Neural-network predictions for possibly hypothetical materials (not first-principles results).

formula; space group; system; method; remark; result
Dy3Fe4Ge4; Immm; -; ML-DFT-r2SCAN; -; resistivity at 300 K 109 μΩ cm
HgCdTe2; P-4m2; Mg_Cd center; ML-DFT-HSE06; further charges may be stable; transition level above valence band (0/-1) 1.29 eV